At the ML-r2SCAN level, the (010) surface of Ag2CuPS4 (Pmn21) shows a valence band maximum below the vacuum level of 5.31 eV.
According to ML-r²SCAN+rVV10, a (102)-oriented surface of HoScS3 (holmium scandium sulfide) (Pnma) (remark: 4f levels left out) has a valence band maximum below the vacuum level of 6.13 eV.